compound & theory & remark & interface separation energy [J m⁻²] \\
\hline
Al$_2$TiO$_5$(011)/TiGa$_3$(001) & ML-r2SCAN+rVV10 & this method failed a lab check & 1.3 \\
Ag$_2$F(01$\bar{1}$1)/ZnSnAs$_2$(101) & ML-r2SCAN+rVV10 & this method failed a lab check & 1.1 \\
SrF$_2$(110)/RuAl(110) & ML-r2SCAN+rVV10 & this method failed a lab check & 0.8 \\
P4/nmm LiOH(001) on P63mc AlN(10-10) & ML-r2SCAN+rVV10 & this method failed a lab check & 1.1 \\
hexagonal Co(10$\bar{1}$0)/Si(111), lattice match 3 & ML-r2SCAN+rVV10 & this method failed a lab check & 3.6 \\
Na$_2$O(111)/rhombohedral CuAlO$_2$(01$\bar{1}$2) & ML-r2SCAN+rVV10 & this method failed a lab check & 0.6 \\
I-42d CuInTe2(103) on Ia-3 Lu2O3(100) & ML-r2SCAN+rVV10 & this method failed a lab check & 1.2 \\
PbS(110)/Si$_2$CN$_4$(100) & ML-r2SCAN+rVV10 & this method failed a lab check & 0.8 \\
HfTe$_3$(001)/K$_3$Sb(10$\bar{1}$0), lattice match 4 & ML-r2SCAN+rVV10 & this method failed a lab check & 0.5 \\
CuAlS$_2$(101)/Na$_2$S(111) & ML-r2SCAN+rVV10 & this method failed a lab check & 0.5 \\
TaTe$_4$(100)/Pb$_2$O$_3$(10$\bar{1}$) & ML-r2SCAN+rVV10 & this method failed a lab check & 0.6 \\
RbHoO$_2$(0001)/Cd(0001) & ML-r2SCAN+rVV10 & this method failed a lab check & 0.3 \\
ZrGe$_2$(001)/HfC(100) & ML-r2SCAN+rVV10 & this method failed a lab check & 1.9 \\
P-4m2 AlGaAs2(112) [zincblende (110)] on P21/c ZrO2(110) & ML-r2SCAN+rVV10 & this method failed a lab check & 1.1 \\
RbH(100)/Cu(100), lattice match 3 & ML-r2SCAN+rVV10 & this method failed a lab check & 1.0 \\
Fm-3m LiF(100) on Pm-3m CsBr(110) & ML-r2SCAN+rVV10 & this method failed a lab check & 0.2 \\